{"compound": "Cu2Tc2WO11", "space_group": "C2/m", "method": "ML-r²SCAN", "static relative permittivity": 13.1}
{"compound": "Cs2KInP2", "space_group": "Pccn", "method": "ML-r²SCAN+rVV10", "hole effective mass [m_0]": 1.68}
{"compound": "amorphous Si71Al25La4 oxynitride with 17% N", "method": "ML-r²SCAN", "remark": "a learned potential made the glass", "predicted electronic gap counting tail states [eV]": 3.65}
{"compound": "ZnV2S6", "space_group": "P-1", "system": "(01-1) surface", "method": "ML-RPBE", "carbon adsorption energy calculated with the RPBE functional [eV]": 3.97}